# Surrogate-model predictions for materials that may not exist

Within ML-r2SCAN with HSE06 band edges, the interface between NbCrN and 6H-SiC(0001) (remark: this method failed a lab check) is found to have an n-SBH of 1.0 eV. Within ML-DFT-r2SCAN, YCrCo9P8 [R3m] is found to have a predicted band gap of 0.0 eV. Within ML-r2SCAN+rVV10, the CdCl₂·H₂O(100) surface [Pnma] is found to have a specific surface energy of 0.3 J/m². Within ML-DFT-r2SCAN, La3Mn3Ni2Ir2Rh14 [R-3m] is found to have a plasma frequency ωp of 2.8 eV. Within ML-r2SCAN+rVV10 with HSE06 band edges, Pd(111) on Si3N4(10−10) (α-silicon nitride structure) is found to have an n-SBH of 4.4 eV. Within ML-DFT-r2SCAN, Ti5VN6 [C2/m] is found to have an elastic shear modulus of 198 GPa. Within ML-DFT-r2SCAN, the Te₆Ir₄Ru₅(100) surface [C2/m] is found to have a work function φ of 4.5 eV. The (100) surface of Al2TeS2 [I41md] (from the bulk band edges) was studied in ML-DFT-HSE06, where its ionization potential (IP) equals 6.1 eV.